Estimates, from a fitted model

Columns: ML-estimated band gap energy [eV]; ML-estimated Young's modulus [GPa]; ML-estimated thermal conductivity [W/(m K)]; ML-estimated Debye temperature [K]; ML-estimated melting point [K]
Ga0.9As1.1Se0.15 = 1.3 96 5.1 310 1300
Ga₅Cd₄KS₁₂ = 2.9 49.7 1.7 240 1200
V₃Sr₂S₅O₁₈ = 2.4 65 1.9 380 1000
AgIn0.7Zn0.3Se2 = 1.3 42.2 0.64 180 1200
In₂Er₃N₅ = 2.2 246 5.0 440 2000
Y3CuSiS7 (P63) = 2.6 95 1.2 340 1500
BiSr₃O = 0.9 80 2.5 240 1800
Pb₀.₉₄Si₀.₀₆Se = 0.28 65 1.4 170 1300